compound	theory	grain-boundary segregation free energy ΔG_seg [eV]
Rh alloyed with Ni (T = 550 K)	ML-r2SCAN meta-GGA	-0.20
Cu alloyed with Tc (T = 400 K)	ML-r2SCAN meta-GGA	-0.31
P in Ni at 800 K	ML-r2SCAN meta-GGA	-1.01
Br in Ni at 600 K	ML-r2SCAN meta-GGA	-1.27
Ni alloyed with Y (T = 850 K)	ML-r2SCAN meta-GGA	-1.67
Cu alloyed with Bi (T = 750 K)	ML-r2SCAN meta-GGA	-1.02
Au alloyed with Sn (T = 700 K)	ML-r2SCAN meta-GGA	-0.32
Ta alloyed with Se (T = 800 K)	ML-r2SCAN meta-GGA	-1.66
Cu alloyed with Se (T = 900 K)	ML-r2SCAN meta-GGA	-0.78
P in Co at 450 K	ML-r2SCAN meta-GGA	-0.90
Cu alloyed with Ti (T = 400 K)	ML-r2SCAN meta-GGA	-0.48
Ca-doped hcp-Co at 600 K	ML-r2SCAN meta-GGA	-1.37
Na in Ag at 700 K	ML-r2SCAN meta-GGA	-0.24
Al alloyed with Ru (T = 550 K)	ML-r2SCAN meta-GGA	-0.48
Sb in Cu at 450 K	ML-r2SCAN meta-GGA	-0.75
Pt alloyed with Pb (T = 600 K)	ML-r2SCAN meta-GGA	-0.58
Ir in Ru at 800 K	ML-r2SCAN meta-GGA	-0.15
W in Al at 800 K	ML-r2SCAN meta-GGA	-0.35
Mo alloyed with O (T = 550 K)	ML-r2SCAN meta-GGA	-2.69
Pd alloyed with Ir (T = 750 K)	ML-r2SCAN meta-GGA	-0.13
Ba in hcp Co at 900 K	ML-r2SCAN meta-GGA	-2.03
Cu alloyed with Hg (T = 500 K)	ML-r2SCAN meta-GGA	-0.54
Al alloyed with Tl (T = 900 K)	ML-r2SCAN meta-GGA	-0.73
Au alloyed with Zn (T = 550 K)	ML-r2SCAN meta-GGA	-0.18